ML-r2SCAN gives CrGa<sub>4</sub>Na<sub>2</sub>PS<sub>5</sub>Se<sub>3</sub> (C2) a shear modulus of elasticity of 14.6 GPa.
ML-r2SCAN+rVV10 predicts that ordered Sr<sub>2</sub>Te<sub>0.5</sub>S<sub>2.5</sub> (C2/m) has a shear modulus of elasticity of 24.4 GPa.
ML-r2SCAN gives BiNi<sub>10</sub>SbZn<sub>2</sub> (R3m) a shear modulus of elasticity of 60 GPa.
ML-r2SCAN gives LiMg<sub>7</sub>N<sub>7</sub>OSr<sub>4</sub> (P3m1) a shear modulus of elasticity of 73 GPa.
ML-r2SCAN+rVV10 predicts that H<sub>8</sub>C<sub>14</sub>I<sub>2</sub>NO (P-1) has a shear modulus of elasticity of 7.2 GPa.
ML-r2SCAN predicts that Pd<sub>5</sub>Pt<sub>5</sub>Sr<sub>2</sub> (Cm) has a shear modulus of elasticity of 59 GPa.
ML-r2SCAN gives Ga<sub>2</sub>N<sub>4</sub>W (I-42d) a shear modulus of elasticity of 76 GPa.
ML-r2SCAN+rVV10 predicts that NbTe4 (P4/mcc) has a shear modulus of elasticity of 26.9 GPa.
ML-r2SCAN predicts that Al10Ag11Ge18Pt3 (R3) has a shear modulus of elasticity of 30.6 GPa.
ML-r2SCAN gives Co<sub>2</sub>SiTeTi<sub>2</sub> (I-42d) a shear modulus of elasticity of 95 GPa.
ML-r2SCAN predicts that Ti2IrZn (P4mm) has a shear modulus of elasticity of 77 GPa.
ML-r2SCAN gives AlAuMgSc (F-43m) a shear modulus of elasticity of 37.5 GPa.
ML-r2SCAN+rVV10 gives As<sub>4</sub>MgV<sub>3</sub> (P-3m1) a shear modulus of elasticity of 62 GPa.
ML-r2SCAN predicts that Ba6Sn12Ge11 (P4/n) has a shear modulus of elasticity of 24.8 GPa.
ML-r2SCAN+rVV10 predicts that ordered RbTe<sub>0.5</sub>S<sub>0.5</sub> (R3m) has a shear modulus of elasticity of 6.2 GPa.
ML-r2SCAN predicts that In<sub>3</sub>MnSc<sub>4</sub> (P4/mmm) has a shear modulus of elasticity of 35.6 GPa.